Learned estimates of DFT results (not calculations).

compound; space group; theory; electronic permittivity
triclinic AsCd2K4P3Sn; #2; ML-HSE06 hybrid DFT; 6.60